A fitted model's guesses for known or invented materials (not first-principles results).

With ML-r2SCAN+U, we obtain for monoclinic Cl4 Cr1 Na2 (No. 12) a hole mass of 8.0 m_e.
With ML-r2SCAN, we obtain for orthorhombic B5 Eu1 F3 O7 (No. 36) a hole mass of 48 m_e.
Calculations on tetragonal Al1 Mg2 Na1 Te4 (No. 111) with ML-r2SCAN+rVV10 yield a hole mass of 1.09 m_e.
With ML-r2SCAN+U, we obtain for monoclinic Co2 Ni3 O6 (No. 5) a hole mass of 3.8 m_e.
Calculations on monoclinic F6 Mo1 Pu1 Sr2 (No. 12) with ML-r2SCAN yield a hole mass of 15.4 m_e.
With ML-r2SCAN+rVV10, we obtain for rhombohedral C21H21ClSn (No. 146) a hole mass of 11.6 m_e.
Calculations on Ag4Ni3As2O10 (C2/m) with ML-r2SCAN+U yield a hole mass of 2.42 m_e.
With ML-r2SCAN, we obtain for monoclinic Gd2 Pt3 S12 (No. 15) a hole mass of 2.34 m_e.
Calculations on CsBaGaO3 (Pnma) with ML-r2SCAN yield a hole mass of 7.2 m_e.
Calculations on Sr3ScInSb4 (P212121) with ML-r2SCAN yield a hole mass of 0.52 m_e.
Calculations on monoclinic C14H9ScN4O2 (No. 4) with ML-r2SCAN+rVV10 yield a hole mass of 6.2 m_e.
With ML-r2SCAN, we obtain for trigonal Ba2 Ca1 O3 (No. 164) a hole mass of 1.56 m_e.
With ML-r2SCAN, we obtain for LiTcF5 (C2/c) a hole mass of 11.0 m_e.
With ML-r2SCAN+rVV10, we obtain for orthorhombic Ag1 C6 F5 (No. 63) a hole mass of 2.06 m_e.
Calculations on tetragonal F1 I5 Rb2 Sn1 (No. 107) with ML-r2SCAN+rVV10 yield a hole mass of 0.83 m_e.
With ML-r2SCAN+U+rVV10, we obtain for trigonal F2 Ni1 O6 Te2 (No. 147) a hole mass of 6.9 m_e.
With ML-r2SCAN+rVV10, we obtain for K2AgYCl6 (P21/c) a hole mass of 2.43 m_e.
With ML-r2SCAN+rVV10, we obtain for monoclinic Bi3 Mg2 Sr2 (No. 12) a hole mass of 0.34 m_e.
Calculations on rhombohedral Bi1 Li1 S2 (No. 166) with ML-r2SCAN yield a hole mass of 0.69 m_e.
With ML-r2SCAN, we obtain for trigonal Ba1 O6 Pt1 Te1 (No. 149) a hole mass of 5.4 m_e.
Calculations on Mn2CuTeO6 (P1) with ML-r2SCAN+U yield a hole mass of 3.6 m_e.
Calculations on VGe2F6 (C2/c) with ML-r2SCAN+U+rVV10 yield a hole mass of 24.3 m_e.
With ML-r2SCAN, we obtain for monoclinic F5 Rh1 Sr1 (No. 15) a hole mass of 5.6 m_e.
With ML-r2SCAN, we obtain for orthorhombic Cu1 Lu1 Se2 (No. 62) a hole mass of 0.75 m_e.
With ML-r2SCAN, we obtain for tetragonal Ba1 Er2 O5 Pd1 (No. 127) a hole mass of 3.07 m_e.
Calculations on Gd2(HfN2)NBr (Cmmm) with ML-r2SCAN yield a hole mass of 0.88 m_e.
With ML-r2SCAN+rVV10, we obtain for monoclinic Ba1 Ge1 Pb1 S4 (No. 11) a hole mass of 1.21 m_e.
Calculations on monoclinic Cd1 Na2 O2 (No. 15) with ML-r2SCAN yield a hole mass of 3.4 m_e.
Calculations on rhombohedral Ba1 Se2 Tl2 (No. 166) with ML-r2SCAN yield a hole mass of 0.42 m_e.
Calculations on monoclinic C18H16N2PtSi2 (No. 9) with ML-r2SCAN+rVV10 yield a hole mass of 10.1 m_e.
With ML-r2SCAN+rVV10, we obtain for triclinic C20H26V4NiO8 (No. 2) a hole mass of 16.1 m_e.
Calculations on cubic Ga1 Ni1 V1 (No. 216) with ML-r2SCAN yield a hole mass of 1.19 m_e.